Surrogate-model predictions

Crystal & Functional & Remark & Separation work [J m-2] \\
\hline
Li3P(10-10) with a SiTe2(0001) overlayer & ML-predicted r2SCAN+rVV10 & this method failed a lab check: work of separation & 0.4 \\
NaBr(100) with a NiB(010) overlayer & ML-predicted r2SCAN+rVV10 & this method failed a lab check: work of separation & 0.43 \\
P63/mmc Ho(10-11) on Cmcm YSi(111) & ML-predicted r2SCAN+rVV10 & - & 2.16 \\
CuSbS2(001) with a Ru(10-11) overlayer & ML-predicted r2SCAN+rVV10 & this method failed a lab check: work of separation & 2.24 \\
I4/mmm NbGa3(101) on I4/mmm Sr4P2O(001) & ML-predicted r2SCAN+rVV10 & this method failed a lab check: work of separation & 1.49 \\
TlBiTe2(01-12) with a SmSI(0001) overlayer & ML-predicted r2SCAN+rVV10 & - & 0.25 \\
AuSn(10-11) with a SrSn(010) overlayer & ML-predicted r2SCAN+rVV10 & - & 1.42 \\
Sc2Si2O7(010) with a TaRu(101) overlayer & ML-predicted r2SCAN+rVV10 & this method failed a lab check: work of separation & 1.79 \\
cubic SrZrO3(100) with a ZrRu(100) overlayer & ML-predicted r2SCAN+rVV10 & this method failed a lab check: work of separation & 2.04 \\
NbPd3(112) with a NbGa3(101) overlayer & ML-predicted r2SCAN+rVV10 & - & 3.61 \\
Fm-3m Rb2Te(111) on Pnma BaCO3(100) & ML-predicted r2SCAN+rVV10 & - & 0.2 \\
Si2CN4(100) with a FeCo(110) overlayer & ML-predicted r2SCAN+rVV10 & this method failed a lab check: work of separation & 1.97 \\